## interface between manganese monosilicide and Cd₂SeTe(001)
ML-DFT (r2SCAN) results
interface energy per unit area: 2.06 J/m²

## interface between triiron silicide and silicon(100), with interfacial Sb
ML-r2SCAN with HSE06 band edges results
remark: this method failed a lab check
n-type SBH: 0.41 eV

## triclinic La₂Nd₃Sc₅B₁₀O₃₀ (space group P1̄)
ML-DFT (r2SCAN) results
formation energy per atom: -3.31 eV/atom

## thorium monotelluride (110)/nickel ferrite (100) [spinel (110)] stack
ML-r2SCAN+rVV10 results
remark: this method failed a lab check
work of separation: 3.14 J/m²